Estimates for ideal, clean interfaces

Formula; Method; W_sep [J/m²]
hexagonal GaN(0001)B grown on 6H SiC(0001)B; ML-estimated r2SCAN+rVV10; 4.42